formula, symmetry, theory, result
Y4SbAsS4, "P-4m2, tetragonal", ML-DFT (r2SCAN), electronic DOS g(E_F) 0.115 per eV per atom
KSr5Y3Zn8Ir2, P2/m, ML-DFT (r2SCAN), Fermi velocity v_F (rms) 3.38 ×10⁵ m/s
La2RuAuAl, "P4/mmm, tetragonal", ML-DFT (r2SCAN), electronic DOS g(E_F) 0.65 per eV per atom
C10Na18CdIn4O8, "C2/m, monoclinic", ML-hybrid DFT (HSE06), estimated band gap with SOC 1.00 eV
"interface of AlxGa1−xN (x = 0.8125) with InxAl1−xN (x = 0.125), coherently strained to (10−10)-oriented Al0.5Ga0.5N", -, ML-HSE06 with spin–orbit coupling, estimated E_g(second layer) 4.48 eV
Mg2Ga3Sb, "P-3m1, trigonal", ML-DFT (r2SCAN), single-crystal elastic constant C33 81 GPa
Mg2Pd5Zn4, Fmmm, ML-DFT (r2SCAN), small-sphere absorption in water over the 700–1350 nm range 4.15 μm²/μm³
Hf6Al5Si4N4, "P63/mmc, hexagonal", ML-DFT (r2SCAN), small-sphere absorption in water over the 400–700 nm range 12.6 μm²/μm³